C₁₁H₁₀O₄ (#2) / ML-r2SCANh / static k value: 4.05